rhombohedral ordered SrSe0.5S0.5 (space group #166), T/K = 300
functional: ML-r2SCAN+rVV10
frequency below which heat is carried (90%): 124 cm-1

hexagonal ordered Ta1.25Nb0.75O3 (space group #189), T/K = 300
functional: ML-r2SCAN
heat capacity weighted anharmonic linewidth percent of frequency: 0.6

melt-quenched amorphous B2O3–TiO2–SiO2 (48.1 mol% B2O3, 32.6 mol% TiO2, 19.3 mol% SiO2)
functional: ML-r2SCAN with HSE06's shift
remark: a learned potential made the glass; this method failed a lab check
refractive index at 633 nm: 1.66

La2Co3Ru (space group R-3m)
functional: ML-r2SCAN
cohesive energy: 4.7 eV/atom